Approximate values: calculated results with some random noise added.

We report the approximate r2SCAN+rVV10 with HSE06 band edges conduction band lineup (InBO3 measured from HfO2) for R-3c InBO3 (10-11) on top of Pbca HfO2 (010) as -1.11 eV.
This section concerns I-42d AgInS2 (110) on top of Pm-3m Ca3PN (110), whose conduction band lineup (AgInS2 measured from Ca3PN) in approximate r2SCAN+rVV10 with HSE06 band edges is about -1.20 eV.
The conduction band lineup (Ag2ZnSnS4 measured from ZnAl2Te4) obtained with approximate r2SCAN+rVV10 with HSE06 band edges for I-42m Ag2ZnSnS4(110) on I-4 ZnAl2Te4(100) is 0.11 eV.
System: Fm-3m K2O (110) on top of Pnma YF3 (010); functional: approximate r2SCAN+rVV10 with HSE06 band edges; conduction band lineup (K2O measured from YF3): -3.51 eV.
As for P-4m2 InGaP2 (100) [zincblende (110)] on top of R-3c AlF3 (10-14), the conduction band lineup (InGaP2 measured from AlF3) with approximate r2SCAN+rVV10 with HSE06 band edges comes out at about -2.51 eV.
The approximate r2SCAN+rVV10 with HSE06 band edges value of the conduction band lineup (GeTe measured from CaAgP) for Fm-3m GeTe (111) on top of P-62m CaAgP (10-10) is about 0.15 eV.
The approximate r2SCAN+rVV10 with HSE06 band edges conduction band lineup (TiO2 measured from BaTiSi3O9) for I41/amd TiO2(101) on P-6c2 BaTiSi3O9(11-20) is -0.32 eV.
According to approximate r2SCAN+rVV10 with HSE06 band edges, the conduction band lineup (Pb3O4 measured from AlInAs2) for Pbam Pb3O4(100) on P-4m2 AlInAs2(100) [zincblende (110)] equals about -0.49 eV.
Based on approximate r2SCAN+rVV10 with HSE06 band edges, the conduction band lineup (ZnIn2Te4 measured from AlSb) for I-4 ZnIn2Te4 (100) on top of F-43m AlSb (100) is estimated at about -0.06 eV.
Property: conduction band lineup (In4Sn3O12 measured from SrMg2N2); system: P-1 In4Sn3O12 (01-1) on top of P-3m1 SrMg2N2 (0001); approximate r2SCAN+rVV10 with HSE06 band edges value: about -2.66 eV.
System: F-43m AlSb (110) on top of Pnma LaGaO3 (001); functional: approximate r2SCAN+rVV10 with HSE06 band edges; conduction band lineup (AlSb measured from LaGaO3): about -1.2 eV.
The conduction band lineup (BN measured from BaGeO3) obtained with approximate r2SCAN+rVV10 with HSE06 band edges for P63/mmc BN (0001) on top of P212121 BaGeO3 (001) is 0.2 eV.
In the case of F-43m CdSe (110) on top of I-42d CdSnP2 (101), the conduction band lineup (CdSe measured from CdSnP2) from approximate r2SCAN+rVV10 with HSE06 band edges is -0.52 eV.
Checked the approximate r2SCAN+rVV10 with HSE06 band edges conduction band lineup (Sr3Sn2O7 measured from ZnSe) for Cmcm Sr3Sn2O7 (100) on top of F-43m ZnSe (100) and got -0.2 eV.
The short answer is that the approximate r2SCAN+rVV10 with HSE06 band edges conduction band lineup (CaMoO4 measured from Gd3NbO7) for I41/a CaMoO4 (001) on top of Cmcm Gd3NbO7 (010) (remark: 4f levels left out) is -1.6 eV.
If approximate r2SCAN+rVV10 with HSE06 band edges is used for R-3c AlF3 (01-12) on top of Fm-3m RbI (110), the resulting conduction band lineup (AlF3 measured from RbI) is 0.52 eV.
